Learned estimates of DFT results (not first-principles results).

With ML-r2SCAN+rVV10, we obtain for bilayer Nb2CSe2 (remark: this method failed a lab check) an ideal work of separation of 0.39 J/m2. With ML-r2SCAN+rVV10, we obtain for a bilayer of V2Se3 (remark: this method failed a lab check) an ideal work of separation of 0.34 J/m2. Calculations on bilayer MnSeS with ML-r2SCAN+rVV10 (remark: this method failed a lab check) yield an ideal work of separation of 0.31 J/m2. With ML-r2SCAN+rVV10, we obtain for a bilayer of SiAsHO3 (remark: this method failed a lab check) an ideal work of separation of 0.22 J/m2. With ML-r2SCAN+rVV10, we obtain for a bilayer of MgTl2Se4 (remark: this method failed a lab check) an ideal work of separation of 0.28 J/m2. With ML-r2SCAN+rVV10, we obtain for bilayer CuAlGe2Se6 (remark: this method failed a lab check) an ideal work of separation of 0.28 J/m2. With ML-r2SCAN+rVV10, we obtain for a bilayer of Ni2SbTe2 (remark: this method failed a lab check) an ideal work of separation of 0.42 J/m2. With ML-r2SCAN+rVV10, we obtain for bilayer WCu2Se4 (remark: this method failed a lab check) an ideal work of separation of 0.31 J/m2. Calculations on a bilayer of InS with ML-r2SCAN+rVV10 (remark: this method failed a lab check) yield an ideal work of separation of 0.24 J/m2. Calculations on a bilayer of Hg3BiTe4I with ML-r2SCAN+rVV10 (remark: this method failed a lab check) yield an ideal work of separation of 0.32 J/m2. With ML-r2SCAN+rVV10, we obtain for bilayer PdSeS (remark: this method failed a lab check) an ideal work of separation of 0.41 J/m2. Calculations on a bilayer of HfTe3 with ML-r2SCAN+rVV10 (remark: this method failed a lab check) yield an ideal work of separation of 0.38 J/m2. Calculations on a bilayer of LaAgAs2S6 with ML-r2SCAN+rVV10 (remark: this method failed a lab check) yield an ideal work of separation of 0.30 J/m2. With ML-r2SCAN+rVV10, we obtain for a bilayer of Zr2VTe2 (remark: this method failed a lab check) an ideal work of separation of 0.38 J/m2. Calculations on a bilayer of MgB2Te6 with ML-r2SCAN+rVV10 (remark: this method failed a lab check) yield an ideal work of separation of 0.29 J/m2. With ML-r2SCAN+rVV10, we obtain for a bilayer of Ag3TeO3(OH) (remark: this method failed a lab check) an ideal work of separation of 0.45 J/m2.